Predictions of a model fitted to DFT for known or invented materials:

ML-r2SCAN meta-GGA run on LiHo3Ti2Zn3Cu6S9 [P21] finished: refractive index n = 3.19
ML-r2SCAN+rVV10 and PBEsol+U run on SrCdSnGe7Se12 [#40] finished: refractive index n = 3.36
ML-HSE06, on the structure from r2SCAN, of the electrons alone, at long wavelengths run on Dy8W7Mo5O48 [#1] finished: refractive index n = 1.81
ML-r2SCAN, of the electrons alone, at long wavelengths run on Ba4Sr2Ho3Bi3O18 [Cm] finished: refractive index n = 2.10
ML-r2SCAN meta-GGA run on LuScO3 (lutetium scandate) [#62] finished: refractive index n = 2.10
ML-r2SCAN, of the electrons alone, at long wavelengths run on Al2SiO5 [#2] finished: refractive index n = 1.72
ML-r2SCAN meta-GGA run on Ca2ZnMoO6 [I4/m] finished: refractive index n = 2.22
ML-HSE06, on the structure from r2SCAN+U+rVV10, of the electrons alone, at long wavelengths run on Ca4Ta2TiMnO12 [#159] finished: refractive index n = 2.10
ML-r2SCAN meta-GGA run on AgGaS2 (silver gallium sulfide) [#135] finished: refractive index n = 2.46
ML-HSE06 hybrid DFT run on Sb2O5 (antimony pentoxide) [#59] finished: refractive index n = 1.96
ML-r2SCANh, of the electrons alone, at long wavelengths run on AcZnS3 [#14] finished: refractive index n = 2.39
ML-r2SCANh, of the electrons alone, at long wavelengths run on MgSnAsSb [#9] finished: refractive index n = 3.28